Task: estimate the ML-r2SCAN meta-GGA result for a film of YCu2 on AlP(110).
Answer: γ_int -0.32 J/m²

Q: What does ML-r2SCAN+rVV10 give for glassy H37Zr63 (2.136 g/cc) (remark: a learned potential made the glass)?
A: The ΔE_form is -0.31 eV/atom.

Task: estimate the ML-r2SCAN meta-GGA result for amorphous SiO2/HfO2 with a mixed-oxide dipole layer (75% B, 25% Tb) (remark: a learned potential made the glass; this method failed a lab check; the HfO2 is largely crystalline).
Answer: ΔVt -0.235 V

Task: estimate the ML-r2SCAN meta-GGA result for a film of TiSi on CdSe(000-1).
Answer: γ_int 0.23 J/m²

Q: What does ML-r2SCAN+rVV10 give for YScO3(110) with an Al4C3(0001) overlayer (remark: this method failed a lab check)?
A: The work of separation per unit area is 1.34 J/m².

Q: What does ML-DFT (PBEsol) give for La5Hf4ScIn5Ir2 (space group P2, No. 3)?
A: The modulus of rigidity is 31.0 GPa.

Task: estimate the ML-r2SCAN meta-GGA result for Dy6Y3Sn3O4 (20-21) (space group P63/mmc, No. 194).
Answer: surface energy σ 1.10 J/m²

Task: estimate the ML-r2SCAN meta-GGA result for a neutral missing Sr atom (V_Sr) in SrTe2O5 (space group Cmce, No. 64) (Sr-rich conditions).
Answer: E_form 9.86 eV